Values estimated by a neural network for known or invented materials:

## InGaSb (In fraction 0.1875)/AlGaAs (Al fraction 0.125) heterojunction, strained to GaAs$_{0.375}$P$_{0.625}$ (001)
ML-HSE06+SOC results
remark: this method failed a lab check
band offset CBM(Al$_{0.125}$Ga$_{0.875}$As) − CBM(In$_{0.1875}$Ga$_{0.8125}$Sb): 0.33 eV

## In$_{0.4375}$Al$_{0.4375}$Ga$_{0.125}$As$_{0.0625}$Sb$_{0.9375}$/HgCdSe (Hg fraction 0.0625) heterojunction, strained to GaSb (001)
ML-HSE06+SOC results
remark: this method failed a lab check
band offset CBM(Hg$_{0.0625}$Cd$_{0.9375}$Se) − CBM(In$_{0.4375}$Al$_{0.4375}$Ga$_{0.125}$As$_{0.0625}$Sb$_{0.9375}$): -0.99 eV

## In$_{0.3125}$Ga$_{0.6875}$As$_{0.375}$P$_{0.625}$/AlAsP (P fraction 0.6875) heterojunction, strained to Al$_{0.4375}$Ga$_{0.5625}$As (110)
ML-HSE06+SOC results
remark: this method failed a lab check
band offset CBM(AlAs$_{0.3125}$P$_{0.6875}$) − CBM(In$_{0.3125}$Ga$_{0.6875}$As$_{0.375}$P$_{0.625}$): -0.14 eV

## AlAsSb (Sb fraction 0.4375)/InAsP (P fraction 0.3125) heterojunction, strained to GaAs (001)
ML-HSE06+SOC results
remark: this method failed a lab check
band offset CBM(InAs$_{0.6875}$P$_{0.3125}$) − CBM(AlAs$_{0.5625}$Sb$_{0.4375}$): -0.54 eV

## AlAs0.9375P0.0625/In0.375Al0.625P on In0.125Al0.875As(001)
ML-HSE06+SOC results
remark: this method failed a lab check
band offset CBM(In$_{0.375}$Al$_{0.625}$P) − CBM(AlAs$_{0.9375}$P$_{0.0625}$): -0.08 eV

## GaP/AlSb heterojunction, strained to AlSb (110)
ML-HSE06+SOC results
remark: this method failed a lab check
band offset CBM(AlSb) − CBM(GaP): 1.36 eV

## ZnS$_{0.375}$Se$_{0.3125}$Te$_{0.3125}$/InAlP (In fraction 0.625) heterojunction, strained to GaAs (001)
ML-HSE06+SOC results
remark: this method failed a lab check
band offset CBM(In$_{0.625}$Al$_{0.375}$P) − CBM(ZnS$_{0.375}$Se$_{0.3125}$Te$_{0.3125}$): 0.13 eV

## InGaAs (In fraction 0.75)/InGaAs (In fraction 0.9375) heterojunction, strained to GaAs (110)
ML-HSE06+SOC results
remark: this method failed a lab check
band offset CBM(In$_{0.9375}$Ga$_{0.0625}$As) − CBM(In$_{0.75}$Ga$_{0.25}$As): -0.07 eV